Estimated by a model fitted to DFT

| Formula | Method | Remark | Result |
|---|---|---|---|
| P-6m2 WC(10-10) on I-43d Y2C3(100) | ML-estimated r²SCAN+rVV10 | - | separation work 3 J/m^2 |
| cubic Ag2O(100) deposited on tetragonal BaS3(001) | ML-estimated r²SCAN+rVV10 | - | separation work 1.1 J/m^2 |
| tetragonal PbTiO3(210) deposited on chalcopyrite AgAlTe2(110) | ML-estimated r²SCAN+rVV10 | - | separation work 1 J/m^2 |
| Pnma Ru2Si(100) on Pnma PtSi(100) | ML-estimated r²SCAN+rVV10 | - | separation work 4.4 J/m^2 |
| hexagonal Ta5N6(0001) deposited on bcc K(110) | ML-estimated r²SCAN+rVV10 | - | separation work 1 J/m^2 |
| orthorhombic ScGe(010) deposited on cubic Si(100) | ML-estimated r²SCAN+rVV10 | this method failed a lab check: work of separation | separation work 2.5 J/m^2 |
| NiAl(110) on ScB2(10−11) (aluminium diboride structure) | ML-estimated r²SCAN+rVV10 | this method has passed no lab check, and failed one on pairs that react | ideal work of separation (W_sep) 3.1 J/m^2 |
| Al(001) bonded to Y2Si2O7(111) | ML-estimated r²SCAN+rVV10 | this method failed a lab check: a work of adhesion's change between two substrates | ideal work of separation (W_sep) 0.9 J/m^2 |
| tetragonal Zr5Te4(110) deposited on rhombohedral NaLuS2(10-14) | ML-estimated r²SCAN+rVV10 | this method failed a lab check: work of separation | separation work 0.8 J/m^2 |
| P63/mmc WB2(10-12) on Cmcm SrSn(010) | ML-estimated r²SCAN+rVV10 | - | separation work 1.6 J/m^2 |
| I4/mmm In(110) on R-3m YOF(0001) | ML-estimated r²SCAN+rVV10 | this method failed a lab check: work of separation | separation work 0.3 J/m^2 |
| monoclinic Ni5Ge3(100) deposited on half-Heusler ZrCoBi(110) | ML-estimated r²SCAN+rVV10 | this method failed a lab check: work of separation | separation work 2.8 J/m^2 |